The ML-estimated band gap E_g of Cs2Sn2PdCl8 lies near 0.60 eV.